Ga<sub>3</sub>CoAl<sub>3</sub>Si<sub>2</sub> (No. 189)
functional: ML-r2SCAN
unscreened Drude plasma frequency ħω_p: 4.75 eV

TiCu<sub>2</sub>RuAu<sub>8</sub> (No. 40)
functional: ML-r2SCAN
unscreened Drude plasma frequency ħω_p: 3.66 eV

Cu<sub>2</sub>TiGa (No. 216)
functional: ML-r2SCAN
unscreened Drude plasma frequency ħω_p: 4.62 eV

ordered BaSnGe<sub>0.5</sub>Si<sub>0.5</sub> (No. 99)
functional: ML-r2SCAN+rVV10
unscreened Drude plasma frequency ħω_p: 3.50 eV

Pd<sub>3</sub>C<sub>2</sub>As (No. 65)
functional: ML-r2SCAN
unscreened Drude plasma frequency ħω_p: 4.70 eV

ZrCd5RuRh3 (P4/mmm)
functional: ML-r2SCAN
unscreened Drude plasma frequency ħω_p: 3.58 eV

ordered Ta<sub>0.5</sub>Nb<sub>0.5</sub>WB<sub>2</sub> (No. 38)
functional: ML-r2SCAN
unscreened Drude plasma frequency ħω_p: 6.12 eV

CuNb2Pt (P42/mmc)
functional: ML-r2SCAN
unscreened Drude plasma frequency ħω_p: 3.88 eV

Sn3GaBi2 (Pmc21)
functional: ML-r2SCAN+rVV10
unscreened Drude plasma frequency ħω_p: 5.24 eV

LiTi2Al3 (P4/mmm)
functional: ML-r2SCAN
unscreened Drude plasma frequency ħω_p: 3.43 eV

V2PdIr (P4/mmm)
functional: ML-r2SCAN
unscreened Drude plasma frequency ħω_p: 5.04 eV

Co<sub>5</sub>SnP (No. 123)
functional: ML-r2SCAN
unscreened Drude plasma frequency ħω_p: 3.49 eV

Cs2Er2GaH12Pd (I4/mmm)
functional: ML-r2SCAN
unscreened Drude plasma frequency ħω_p: 2.18 eV

CeEuCoTe<sub>5</sub>Se (No. 10)
functional: ML-r2SCAN+rVV10
unscreened Drude plasma frequency ħω_p: 2.53 eV

SmCu3V4O12 (Im-3)
functional: ML-r2SCAN+U
unscreened Drude plasma frequency ħω_p: 1.86 eV

ErRh2CuB (P4/mmm)
functional: ML-r2SCAN
unscreened Drude plasma frequency ħω_p: 3.99 eV